Estimates, from a fitted model

# ML-estimated transverse sound velocity v_T [km·s⁻¹]; ML-estimated Debye temperature [kelvins]; ML-estimated bulk modulus K [GPa]; ML-estimated melting point [K]; ML-estimated thermal conductivity λ [W/(m K)]
Ba0.01Cd0.99F2: 2.2 325 99 1336 3.7
ZrIrAs: 2.7 316 192 2104 5.4
Sn3N2: 2.3 257 58 863 13
LuO2 (Fddd): 2.9 395 182 2371 6.1
BaDyFeO4: 3.0 396 128 1941 3.1
Zr3RuC2: 3.7 466 190 2443 18
Tl(CoO)2: 2.0 230 66 1281 6.7
Ba0.42Co4Sb10.25Sn1.75: 2.6 284 89 1106 3.2
Mg23B50: 7.0 1050 148 2036 110
Cr2CSe: 3.2 440 145 1682 6.9
Rb2N3 (Fmmm): 1.8 194 17.5 634 1.6
CaHg2Sb2: 1.4 158 45.1 862 1.1
HfVP (Pnma): 3.4 442 177 2497 17
Cu0.08Zn0.92Cr2S4 (Fd-3m): 3.2 370 94 1669 3.9
K8Zn16.07Cu1.93Sb28: 1.9 205 37.4 833 1.4
Cu2Ga0.02Ge0.98Se3: 2.1 245 51 976 1.7
Sc2CS: 4.9 636 130 2670 22